{"formula": "LiZr2TaNbAgO10", "sg": "P2_1/c", "xc": "ML-HSE06", "electronic part of the relative permittivity (ε_el)": 4.40}
{"formula": "Ca2CoSi2O7", "sg": "I-42m", "xc": "ML-r²SCAN+U and HSE06", "electronic part of the relative permittivity (ε_el)": 2.80}